Estimated by a model fitted to DFT

Formula, Functional, Remark, Ideal work of separation [J m-2]
As(0001) on TaS₃(101̄), ML-estimated r²SCAN+rVV10, -, 0.25
ZnTiO₃(0001)/Rh(001) interface, ML-estimated r²SCAN+rVV10, this method failed a lab check: a work of adhesion's change between two substrates, 1.56
Nb₃Sn(110) on ScPt(110), ML-estimated r²SCAN+rVV10, -, 3.36
P63/mmc Pt2Si3(0001) on P41212 SiO2(001), ML-estimated r²SCAN+rVV10, this method failed a lab check: work of separation, 2.03
W(110) on HfSi(111) (FeB structure), ML-estimated r²SCAN+rVV10, "this method has passed no lab check, and failed one on pairs that react", 4.43
Cu(111) on TeO₃(101̄1), ML-estimated r²SCAN+rVV10, this method failed a lab check: work of separation, 2.99
body-centered cubic W(100) on BPO₄(100), ML-estimated r²SCAN+rVV10, this method failed a lab check: work of separation, 1.02
CuAl₂(110) on MgCl₂(0001), ML-estimated r²SCAN+rVV10, this method failed a lab check: work of separation, 0.26
Pbcn V2C(010) on I41/a CaWO4(101), ML-estimated r²SCAN+rVV10, this method failed a lab check: work of separation, 1.68
ScN(100) on RbI(100), ML-estimated r²SCAN+rVV10, -, 0.29
Fm-3m PmPo(100) on C2/m Ga4GeO8(201), ML-estimated r²SCAN+rVV10, this method failed a lab check: work of separation, 1.38
P-421c Pd4S(100) on Pm-3m SmRh(111), ML-estimated r²SCAN+rVV10, -, 3.56
P63mc AlN(10-10) on P-3m1 MgCl2(0001), ML-estimated r²SCAN+rVV10, -, 0.32
V(111) on TaP(103), ML-estimated r²SCAN+rVV10, -, 3.99
RbLuO₂(0001) on TlF(001), ML-estimated r²SCAN+rVV10, -, 0.26
ZnTe(100) on BaCu₂O₂(001), ML-estimated r²SCAN+rVV10, -, 1.05